ML-r2SCAN gives YZr₂PbC₂ [P6₃/mmc, no. 194] a reflectance at 633 nm of 49 %.

ML-r2SCAN predicts that ZrBi₂ [Cmcm, no. 63] has a reflectance at 633 nm of 57 %.

ML-r2SCAN gives La₄Ti [I4/m, no. 87] a reflectance at 633 nm of 68 %.

ML-r2SCAN predicts that HoMgGa4Rh [I4mm] has a reflectance at 633 nm of 60 %.

ML-r2SCAN predicts that LaCu₂Pd [R-3m, no. 166] has a reflectance at 633 nm of 54 %.

ML-r2SCAN predicts that MgFe2As2 [I4/mmm] has a reflectance at 633 nm of 50 %.

ML-r2SCAN predicts that CaZn₆Ga₄ [P-6m2, no. 187] has a reflectance at 633 nm of 73 %.

ML-r2SCAN gives Sc6SnC2S3 [P4/nmm] a reflectance at 633 nm of 39 %.

ML-r2SCAN gives AuCo₄Cu [P-6m2, no. 187] a reflectance at 633 nm of 66 %.

ML-r2SCAN gives F₂Pt₅Rh₅ [Cmcm, no. 63] a reflectance at 633 nm of 71 %.

ML-r2SCAN predicts that La6Ag2Zn [P-3m1] has a reflectance at 633 nm of 66 %.

ML-r2SCAN predicts that LaCuAg6 [P4/mmm] has a reflectance at 633 nm of 71 %.

ML-r2SCAN predicts that CaLaZnNi₄Ag₄ [Cc, no. 9] has a reflectance at 633 nm of 59 %.

ML-r2SCAN predicts that ZrSn3 [Cmcm] has a reflectance at 633 nm of 61 %.

ML-r2SCAN gives Sc₅PtS₄ [P4/mmm, no. 123] a reflectance at 633 nm of 55 %.

ML-r2SCAN predicts that MnNi₂Rh [P4/mmm, no. 123] has a reflectance at 633 nm of 58 %.

ML-r2SCAN predicts that CeAu₄Zn₂ [I4/mmm, no. 139] has a reflectance at 633 nm of 62 %.

ML-r2SCAN predicts that Y₂Pd₄GaIn [P4/mmm, no. 123] has a reflectance at 633 nm of 64 %.

ML-r2SCAN predicts that Y₄BTe₃ [Cmmm, no. 65] has a reflectance at 633 nm of 30 %.

ML-r2SCAN predicts that Ca5Pd6In [Immm] has a reflectance at 633 nm of 70 %.

ML-r2SCAN gives HfSnAs₂ [P-6m2, no. 187] a reflectance at 633 nm of 52 %.

ML-r2SCAN gives NbCu₃ [Pm-3m, no. 221] a reflectance at 633 nm of 57 %.

ML-r2SCAN gives SrBa₅ [Cm, no. 8] a reflectance at 633 nm of 62 %.

ML-r²SCAN+rVV10 gives Ba₁₄Ga₃Cu₆Pt₂ [R-3m, no. 166] a reflectance at 633 nm of 50 %.

ML-r2SCAN gives Hf₄Zn [I4/mmm, no. 139] a reflectance at 633 nm of 52 %.

ML-r2SCAN gives Ca₃Ru₄Sn₄ [I-43m, no. 217] a reflectance at 633 nm of 44 %.

ML-r2SCAN predicts that Mg8NiIr2 [C2/m] has a reflectance at 633 nm of 60 %.

ML-r2SCAN predicts that Ga5Fe10Sn3Te2 [Immm] has a reflectance at 633 nm of 53 %.

ML-r²SCAN+rVV10 predicts that Ag₂BiAu₃ [Cmcm, no. 63] has a reflectance at 633 nm of 69 %.

ML-r2SCAN gives ZnCo₄ [P4/nmm, no. 129] a reflectance at 633 nm of 63 %.

ML-r2SCAN predicts that Mg₅Ni₄Ir [P4/mmm, no. 123] has a reflectance at 633 nm of 64 %.

ML-r2SCAN gives Al₁₈Zn₂Ir₃Au [Pm-3, no. 200] a reflectance at 633 nm of 59 %.